Estimates for ideal, clean interfaces

Nb3Au(110) [Pm-3n]/TiGa3(112) [I4/mmm] was studied in ML-estimated r2SCAN+rVV10, where its ideal work of separation (W_sep) equals 3.6 J/m2.
Within ML-estimated r2SCAN+rVV10, Hf3Si2(100) [P4/mbm]/TaON(100) [P21/c] (remark: this method failed a lab check: work of separation) is found to have an ideal work of separation (W_sep) of 2.61 J/m2.
TaTe4(110) [P4/mcc]/K2PdCl6(110) [Fm-3m] was studied in ML-estimated r2SCAN+rVV10 (remark: this method failed a lab check: work of separation), where its ideal work of separation (W_sep) equals 0.38 J/m2.
P6/mmm YGa2(0001) on P63/mmc Zr(0001) was studied in ML-estimated r2SCAN+rVV10, where its ideal work of separation (W_sep) equals 3.13 J/m2.
Within ML-estimated r2SCAN+rVV10, Os(10-11) [P63/mmc]/V2AlC(0001) [P63/mmc] is found to have an ideal work of separation (W_sep) of 6.5 J/m2.
Within ML-estimated r2SCAN+rVV10, P21/c Co2Al9(001) on Cmcm HfGe2(010) is found to have an ideal work of separation (W_sep) of 3.17 J/m2.
Within ML-estimated r2SCAN+rVV10, ZnF2(110) [P42/mnm]/MgCl2(0001) [P-3m1] is found to have an ideal work of separation (W_sep) of 0.21 J/m2.
Within ML-estimated r2SCAN+rVV10, LiPb(10-11) [R-3m]/BaMoO4(001) [I41/a] (remark: this method failed a lab check: work of separation) is found to have an ideal work of separation (W_sep) of 0.78 J/m2.
Zn(0001) [P63/mmc]/V3Sb(100) [Pm-3n] was studied in ML-estimated r2SCAN+rVV10, where its ideal work of separation (W_sep) equals 2.74 J/m2.
Within ML-estimated r2SCAN+rVV10, SrTe(100) [Fm-3m]/MgWO4(010) [P2/c] is found to have an ideal work of separation (W_sep) of 0.82 J/m2.
Within ML-estimated r2SCAN+rVV10, Pm-3m ScAl3(100) on Amm2 BaTiO3(100) (remark: this method failed a lab check: work of separation) is found to have an ideal work of separation (W_sep) of 2.39 J/m2.
Within ML-estimated r2SCAN+rVV10, CaF2(110) [Fm-3m]/Ag2MoO4(110) [Fd-3m] is found to have an ideal work of separation (W_sep) of 0.65 J/m2.
Within ML-estimated r2SCAN+rVV10, SrHg(100) [Pm-3m]/Ca3Ti2O7(100) [Cmc21] (remark: this method failed a lab check: work of separation) is found to have an ideal work of separation (W_sep) of 1.27 J/m2.
Y3Ge4(001) [Cmcm]/CoSn(10-10) [P6/mmm] was studied in ML-estimated r2SCAN+rVV10, where its ideal work of separation (W_sep) equals 2.37 J/m2.
Ag(001) on Ca-ended CaSnO3(010) (orthorhombic perovskite structure) was studied in ML-estimated r2SCAN+rVV10 (remark: this method failed a lab check: a work of adhesion's change between two substrates), where its separation work equals 0.75 J/m2.
LuS(100) [Fm-3m]/ZrPtGe(100) [Pnma] was studied in ML-estimated r2SCAN+rVV10, where its ideal work of separation (W_sep) equals 2.27 J/m2.
Within ML-estimated r2SCAN+rVV10, Pm-3m NdCd(100) on Pnma Ni2Si(001) is found to have an ideal work of separation (W_sep) of 3.64 J/m2.
Within ML-estimated r2SCAN+rVV10, a Sr(111)/B-ended ScB2(11−21) stack (remark: this method has passed no lab check, and failed one on pairs that react) is found to have a separation work of 2.22 J/m2.
Fm-3m LaMg3(111) on Fd-3m LaMg2(111) was studied in ML-estimated r2SCAN+rVV10, where its ideal work of separation (W_sep) equals 1.76 J/m2.
Fe(100) [Im-3m]/NaHoS2(10-14) [R-3m] was studied in ML-estimated r2SCAN+rVV10 (remark: this method failed a lab check: work of separation), where its ideal work of separation (W_sep) equals 1.55 J/m2.
MoP(10-10) [P-6m2]/MoO2(100) [P42/mnm] was studied in ML-estimated r2SCAN+rVV10, where its ideal work of separation (W_sep) equals 1.04 J/m2.
PtAl(110) [P213]/KH(110) [Fm-3m] was studied in ML-estimated r2SCAN+rVV10 (remark: this method failed a lab check: work of separation), where its ideal work of separation (W_sep) equals 1.11 J/m2.
Hf5Te4(110) [I4/m]/Ti5Si3(10-10) [P63/mcm] was studied in ML-estimated r2SCAN+rVV10, where its ideal work of separation (W_sep) equals 2.44 J/m2.
AgAlSe2(101) [I-42d]/NaMgAs(001) [P4/nmm] was studied in ML-estimated r2SCAN+rVV10, where its ideal work of separation (W_sep) equals 0.47 J/m2.
Within ML-estimated r2SCAN+rVV10, NdHg(110) [Pm-3m]/TaON(100) [P21/c] (remark: this method failed a lab check: work of separation) is found to have an ideal work of separation (W_sep) of 1.81 J/m2.
Within ML-estimated r2SCAN+rVV10, a Pb(001)/corundum-type Al2O3(01−12) stack (remark: this method failed a lab check: a work of adhesion's change between two substrates) is found to have a separation work of 0.45 J/m2.
LaGaO3(001) [Pnma]/GaN(11-20) [P63mc] was studied in ML-estimated r2SCAN+rVV10, where its ideal work of separation (W_sep) equals 1.61 J/m2.
R-3m Sb(0001) on Fm-3m LaN(100) was studied in ML-estimated r2SCAN+rVV10 (remark: this method failed a lab check: work of separation), where its ideal work of separation (W_sep) equals 0.65 J/m2.
CoSi2(110) [Fm-3m]/Mo2B(101) [I4/mcm] was studied in ML-estimated r2SCAN+rVV10, where its ideal work of separation (W_sep) equals 4.29 J/m2.
PrB6(111) [Pm-3m]/RbH(100) [Fm-3m] was studied in ML-estimated r2SCAN+rVV10 (remark: this method failed a lab check: work of separation), where its ideal work of separation (W_sep) equals 0.52 J/m2.
Within ML-estimated r2SCAN+rVV10, Ru(0001) [P63/mmc]/TaSb2(10-1) [C2/m] is found to have an ideal work of separation (W_sep) of 2.58 J/m2.
Within ML-estimated r2SCAN+rVV10, FeAl3Si2(001) [Pbcn]/LaCuOSe(100) [P4/nmm] (remark: this method failed a lab check: work of separation) is found to have an ideal work of separation (W_sep) of 1.79 J/m2.